Formula	Symmetry	System	Functional	VBM depth below vacuum [eV]
BaCuBi2O6	Pmn21	(010) surface, from the bulk band edges	ML-HSE06	5.63
(0001)-oriented rhombohedral TaCuO2 surface	R-3m	from the bulk band edges	ML-HSE06	5.32